Estimates for ideal, clean interfaces

With ML-r2SCAN+rVV10, we obtain for trigonal La2O2S(0001) covered by hexagonal ScAl3C3(0001) a W_sep of 1.56 J m⁻².

With ML-r2SCAN+rVV10, we obtain for the interface between CoAl(110) and scheelite-structured BaWO4(101) (remark: this method failed a lab check: a work of adhesion's change between two substrates) a W_sep of 0.46 J m⁻².

With ML-r2SCAN+rVV10, we obtain for rhombohedral PrAlO3(10-14) covered by orthorhombic LaCrO3(100) a W_sep of 3.06 J m⁻².

Calculations on monoclinic NdSe2(100) covered by hexagonal Tb(10-11) with ML-r2SCAN+rVV10 (remark: this method failed a lab check: work of separation) yield a W_sep of 2.08 J m⁻².

With ML-r2SCAN+rVV10, we obtain for the interface between In(101) and orthorhombic perovskite-structured YAlO3(001) (remark: this method failed a lab check: a work of adhesion's change between two substrates) a W_sep of 0.77 J m⁻².

Calculations on orthorhombic KO(110) covered by trigonal CaZn2P2(10-11) with ML-r2SCAN+rVV10 yield a W_sep of 0.8 J m⁻².

Calculations on cubic Si(111) covered by cubic Cs2PbCl6(111) with ML-r2SCAN+rVV10 yield a W_sep of 1.93 J m⁻².

Calculations on Heusler Co2FeGa(100) covered by trigonal ZrTe2(0001) with ML-r2SCAN+rVV10 yield a W_sep of 1.38 J m⁻².

Calculations on R-3 BaSnF6(01-12) on Fd-3m Gd2Ti2O7(110) with ML-r2SCAN+rVV10 yield a W_sep of 0.89 J m⁻².

With ML-r2SCAN+rVV10, we obtain for pyrochlore Ca2Ta2O7(110) covered by pyrochlore Lu2Sn2O7(110) a W_sep of 3.23 J m⁻².

With ML-r2SCAN+rVV10, we obtain for cubic ZrMo2(111) covered by hexagonal TaSi2(0001) a W_sep of 5.05 J m⁻².

With ML-r2SCAN+rVV10, we obtain for Pm-3m PbTiO3(110) on Cmcm DyCl3(010) a W_sep of 0.42 J m⁻².

With ML-r2SCAN+rVV10, we obtain for cubic TiRu(110) covered by tetragonal TiAl3(112) a W_sep of 4.32 J m⁻².

Calculations on tetragonal Rb2HgO2(001) covered by tetragonal MgSiAs2(001) with ML-r2SCAN+rVV10 yield a W_sep of 0.45 J m⁻².

Calculations on Fm-3m Cu(100) on I4/mcm V5Si3(110) with ML-r2SCAN+rVV10 yield a W_sep of 3.62 J m⁻².

With ML-r2SCAN+rVV10, we obtain for the interface between Pt3Sn(111) and rutile-structured IrO2(110) (remark: this method has passed no lab check, and failed one on pairs that react) a W_sep of 2.26 J m⁻².